Surrogate-model predictions

cubic YB12(100)/bct Pa(110) stack
functional: ML-predicted r²SCAN+rVV10
W_sep: 4.49 J m-2

Fd-3m LuIr2(100) on Fm-3m Xe(110)
functional: ML-predicted r²SCAN+rVV10
remark: this method failed a lab check: work of separation
W_sep: 0.27 J m-2

orthorhombic YF3(101)/orthorhombic YCuS2(001) stack
functional: ML-predicted r²SCAN+rVV10
W_sep: 0.41 J m-2

Pnma PtSi(100) on Cmcm ScGe2(010)
functional: ML-predicted r²SCAN+rVV10
W_sep: 2.91 J m-2

hexagonal LaCu2(10-11)/cubic TmMg(110) stack
functional: ML-predicted r²SCAN+rVV10
W_sep: 2.25 J m-2

CsCl-type TbMg(110)/hexagonal BaAg5(11-21) stack
functional: ML-predicted r²SCAN+rVV10
W_sep: 1.76 J m-2

Pm-3m TbZn(100) on Pnma BaCu2S2(101)
functional: ML-predicted r²SCAN+rVV10
remark: this method failed a lab check: work of separation
W_sep: 2.47 J m-2

Mn5Si3-type Y5Si3(10-10)/body-centered cubic Na(100) stack
functional: ML-predicted r²SCAN+rVV10
W_sep: 0.9 J m-2

monoclinic Al2O3(100)/tetragonal ZnSnP2(100) stack
functional: ML-predicted r²SCAN+rVV10
W_sep: 0.23 J m-2

tetragonal Na2HgO2(001)/cubic CaO(100) stack
functional: ML-predicted r²SCAN+rVV10
W_sep: 1.32 J m-2

Pnma HfSi(001) on Cmmm BiTi8O7(010)
functional: ML-predicted r²SCAN+rVV10
W_sep: 1.94 J m-2

Co-terminated FeSi-structured CoSi(111)–CuAu(101) interface
functional: ML-predicted r²SCAN+rVV10
remark: this method has passed no lab check, and failed one on pairs that react
W_sep: 2.55 J m-2

cubic TiIr3(100)/hexagonal La(0001) stack
functional: ML-predicted r²SCAN+rVV10
W_sep: 4.16 J m-2

FeB-structured TiB(101)–Nb(110) interface
functional: ML-predicted r²SCAN+rVV10
remark: this method has passed no lab check, and failed one on pairs that react
W_sep: 5.25 J m-2

antifluorite Be2C(111)/orthorhombic AlGaN2(110) [wurtzite (10-10)] stack
functional: ML-predicted r²SCAN+rVV10
W_sep: 2.7 J m-2

cubic YB6(111)/cubic RuAl(100) stack
functional: ML-predicted r²SCAN+rVV10
W_sep: 4.32 J m-2

C2/m Ni3Sn4(001) on P-4m2 InGaSb2(100) [zincblende (110)]
functional: ML-predicted r²SCAN+rVV10
remark: this method failed a lab check: work of separation
W_sep: 1.11 J m-2

Fm-3m HgPo(110) on Pnma GdGaO3(100)
functional: ML-predicted r²SCAN+rVV10
remark: this method failed a lab check: work of separation
W_sep: 0.67 J m-2

MoSi-terminated A15-structured Mo3Si(001)–La(111) interface
functional: ML-predicted r²SCAN+rVV10
remark: this method has passed no lab check, and failed one on pairs that react
W_sep: 3.05 J m-2

R-3m RbLuS2(10-14) on R-3m Bi2Te3(0001)
functional: ML-predicted r²SCAN+rVV10
W_sep: 0.32 J m-2

Pnnm InS(010) on Immm Sr2PdO3(101)
functional: ML-predicted r²SCAN+rVV10
W_sep: 0.71 J m-2

cubic V3Sn(100)/cubic ZrO2(110) stack
functional: ML-predicted r²SCAN+rVV10
remark: this method failed a lab check: work of separation
W_sep: 2.09 J m-2

hexagonal Nb3S4(10-10)/tetragonal TiAl(101) stack
functional: ML-predicted r²SCAN+rVV10
W_sep: 2.06 J m-2

tetragonal TaAs(103)/D88 Ti5Si3(10-10) stack
functional: ML-predicted r²SCAN+rVV10
W_sep: 3.36 J m-2